Machine-learning estimates for known or invented materials

At the ML-DFT-r2SCAN level, Ho1 O8 Rb1 W2 (C2/c) shows a static k value of 12.9. At the ML-r2SCAN+rVV10 level, Li2 Se4 Si1 Zn1 (I-4) shows a static k value of 7.6. According to ML-DFT-r2SCAN, Ca2 Cd1 O3 (Fddd) has a static k value of 14.8. According to ML-PBEsol+U, HfTaO4 (Cmmm) has a static k value of 27.9. According to ML-r2SCAN and HSE06, Cu7 Ge8 N8 O8 Tl1 (Cm) has a static k value of 8.9. According to ML-DFT-r2SCAN, Hf14ZrWO32 (P1) has a static k value of 19.2. At the ML-DFT-r2SCAN level, Ca1 Mn1 O1 S1 (P6_3mc) shows a static k value of 10.2. According to ML-HSE06+D3, Cd1 Te1 (F-43m) has a static k value of 9.9. According to ML-r2SCANh, Bi5 O12 Sm3 (Pm) has a static k value of 21.5. According to ML-r2SCANh, CuF3 (Im-3) has a static k value of 7.9. At the ML-DFT-HSE06 level, Cs1 I1 O14 Pt3 Sr4 (P312) shows a static k value of 9.5. According to ML-r2SCAN+U and HSE06, K1 Ni1 O4 P1 (Pna2_1) has a static k value of 6.22. At the ML-DFT-r2SCAN level, Nd6 O12 W1 (R-3) shows a static k value of 22.6. According to ML-DFT-r2SCAN, Ga3SnCN3 (Pmn21) has a static k value of 11.3. According to ML-r2SCAN and r2SCAN+rVV10, Ca3 In1 P3 (Pnma) has a static k value of 17.3. At the ML-r2SCAN+U level, Se6 U1 W1 (P1) shows a static k value of 14.2.